* W5Si3(110) [I4/mcm]/PdHg(110) [P4/mmm] junction: ML-r2SCAN+rVV10 (remark: this method failed a lab check) work of separation 2.92 J/m²
* InS(100) [Pnnm]/AlSb(110) [F-43m] junction: ML-r2SCAN+rVV10 (remark: this method failed a lab check) work of separation 0.59 J/m²
* V3B2(100) [P4/mbm]/C(100) [Fd-3m] junction, fit 3: ML-r2SCAN+rVV10 (remark: this method failed a lab check) work of separation 5.44 J/m²
* MnSe(100) [Fm-3m]/Ti2GaN(0001) [P63/mmc] junction: ML-r2SCAN+rVV10 (remark: this method failed a lab check) work of separation 2.79 J/m²
* NiSi2(111) [Fm-3m]/Li2S(111) [Fm-3m] junction: ML-r2SCAN+rVV10 (remark: this method failed a lab check) work of separation 0.49 J/m²
* ThP(100) [Fm-3m]/SrCaGe(001) [Pnma] junction: ML-r2SCAN+rVV10 (remark: this method failed a lab check) work of separation 0.99 J/m²
* WN(0001) [P-6m2]/Ge(111) [Fd-3m] junction: ML-r2SCAN+rVV10 (remark: this method failed a lab check) work of separation 3.71 J/m²
* P-3m1 CaMg2Bi2(0001) on Ibam SiSe2(010): ML-r2SCAN+rVV10 (remark: this method failed a lab check) work of separation 0.26 J/m²
* GaSb(110) [F-43m]/SnO2(110) [P42/mnm] junction, fit 2: ML-r2SCAN+rVV10 (remark: this method failed a lab check) work of separation 1.10 J/m²
* BeO(0001)B [P63mc]/CaSe(100) [Fm-3m] junction: ML-r2SCAN+rVV10 (remark: this method failed a lab check) work of separation 0.93 J/m²
* MgO(100) [Fm-3m]/PtP2(100) [Pa-3] junction: ML-r2SCAN+rVV10 (remark: this method failed a lab check) work of separation 0.49 J/m²
* CaO(100) [Fm-3m]/ZnGeN2(010) [Pna21] junction: ML-r2SCAN+rVV10 (remark: this method failed a lab check) work of separation 1.19 J/m²